Surrogate-model predictions

surrogate r2SCAN+rVV10 predicts that molybdenum(110) bonded to hafnium monosilicide (111) (remark: this method has passed no lab check, and failed one on pairs that react) has a work of separation of 4.31 J/m2.
surrogate r2SCAN+rVV10 gives P21/c TaON(100) on R-3m B(01-12) a work of separation of 2.95 J/m2.